Estimated by a model fitted to DFT

rutile SnO2 in P42/mnm, substitutional Si on the Sn site and Fe occupying one Sn site side by side by surrogate HSE06 (remark: shallow levels aren't counted) → ε(+2/+1) referenced to the valence band edge 0.41 eV
polar orthorhombic HfO2, mobile interstitial Te, q = 0 by surrogate r2SCAN → migration barrier 1.06 eV
quartz-type GeO2, La on Ge's site next to N on O's site by ML-HSE06 → binding energy (positive if they attract) (La_Ge(-1) + N_O(0) → La_Ge–N_O(-1)) 0.03 eV
2H-MoS2, substitutional Te on the S site next to the Ga_Mo substitutional defect by estimated HSE06 (remark: shallow levels aren't counted) → 0/-1 level, VBM-referenced 0.33 eV
α-quartz SiO2, B atom occupying a Si site beside an As_Si substitution by surrogate HSE06 (remark: shallow levels aren't counted) → transition level above valence band (+1/0) 0.73 eV
beta-Ga2O3, Li_Ga-N_i pair by ML-predicted HSE06 → neutral complex dissociation energy 3.52 eV
wurtzite GaN in P63mc, extra, interstitial Ga atom beside F on the N site by ML-predicted HSE06 → energy released by the reaction F_N(+2) + Ga_i(+1) → F_N–Ga_i(+3) 0.29 eV
HfZrO4 in Pc, La_Hf-Be_i complex, an ordered alloy by surrogate HSE06 → complex binding energy with E_F at mid-gap 0.49 eV